Machine-learning estimates, not calculations

surrogate HSE06 predicts that a complex of nitrogen replacing an oxygen atom and a vacancy on the oxygen site in polar orthorhombic HfO2 (remark: shallow levels aren't counted) has a +7/+5 thermodynamic level (from VBM) of 0.78 eV.
ML-predicted HSE06 gives the As_C substitutional defect next to substitutional Sn on the C site in 4H-SiC (P63mc) (remark: shallow levels aren't counted) a +2/+1 charge-state transition energy above the VBM of 0.52 eV.
ML-estimated HSE06 predicts that a Ba_Al substitution paired with Y on the Al site in α-Al2O3 (remark: shallow levels aren't counted) has an energy of the +1/0 transition above the valence band top of 1.18 eV.
ML-HSE06 predicts that interstitial O paired with the Mg_Si substitutional defect at nearest-neighbour distance in quartz (SiO2) (P3221) (remark: shallow levels aren't counted) has a position of the +2/+1 level above the VBM of 0.98 eV.